Machine-learning estimates, not calculations

{"compound": "monoclinic HfO2", "space_group": "P21/c", "system": "tantalum on the hafnium site paired with titanium replacing a hafnium atom", "method": "ML-predicted HSE06", "remark": "shallow levels aren't counted", "-2/-3 level, VBM-referenced [eV]": 5.63}